Surrogate-model predictions

| Crystal | Theory | Remark | W_sep [J/m^2] |
|---|---|---|---|
| Ge(110)/MnF₂(100) | ML-estimated r²SCAN+rVV10 | - | 0.74 |
| TaSb₂(001)/Pt₂Si(101) | ML-estimated r²SCAN+rVV10 | - | 3.02 |
| cubic TaN(100)/Ga₂Te₅(101) | ML-estimated r²SCAN+rVV10 | this method failed a lab check: work of separation | 1.06 |
| P21/m PbTi3O7(001) on R-3m Ba2NF(0001) | ML-estimated r²SCAN+rVV10 | - | 1.35 |
| Y(0001) on HfSi(210) | ML-estimated r²SCAN+rVV10 | this method has passed no lab check, and failed one on pairs that react | 2.65 |
| I-4 Ti3Ge(101) on I-42d MgGeP2(100) | ML-estimated r²SCAN+rVV10 | this method failed a lab check: work of separation | 3.05 |
| Ti₂GaN(0001)/YAg(110) | ML-estimated r²SCAN+rVV10 | - | 3.03 |
| YPt₂(111)/ZrB₁₂(111) | ML-estimated r²SCAN+rVV10 | - | 4.75 |